ML-r2SCAN+rVV10 predicts that the Sb(0001)/1L MoSi2N4 junction has a work of adhesion W_adh for rigid separation of 0.2 J/m2.
ML-r2SCAN+rVV10 predicts that monolayer PtSe2 on TiC(100) has a work of adhesion W_adh for rigid separation of 0.6 J/m2.
ML-r2SCAN+rVV10 predicts that the PtTe2/1L WS2 junction has a work of adhesion W_adh for rigid separation of 0.3 J/m2.
ML-r2SCAN+rVV10 gives the Cd(0001)/1L Bi2Se3 junction a work of adhesion W_adh for rigid separation of 0.5 J/m2.
ML-r2SCAN+rVV10 gives the ZrN(100)/1L PtS2 junction a work of adhesion W_adh for rigid separation of 2.1 J/m2.
ML-r2SCAN+rVV10 gives the Cr(110)/1L SnSe junction a work of adhesion W_adh for rigid separation of 4.1 J/m2.
ML-r2SCAN+rVV10 gives monolayer GaSe on Au(111) a work of adhesion W_adh for rigid separation of 0.5 J/m2.
ML-r2SCAN+rVV10 predicts that the Co(0001)/1L WSi2N4 junction has a work of adhesion W_adh for rigid separation of 0.5 J/m2.
ML-r2SCAN+rVV10 gives the VN(100)/1L HfS2 junction a work of adhesion W_adh for rigid separation of 0.8 J/m2.
ML-r2SCAN+rVV10 gives the Cu(110)/1L ZrS3 junction a work of adhesion W_adh for rigid separation of 2.0 J/m2.
ML-r2SCAN+rVV10 gives monolayer arsenene on Td-WTe2 a work of adhesion W_adh for rigid separation of 0.3 J/m2.
ML-r2SCAN+rVV10 predicts that monolayer MoSSe (Se side down) on ZrSiS has a work of adhesion W_adh for rigid separation of 0.3 J/m2.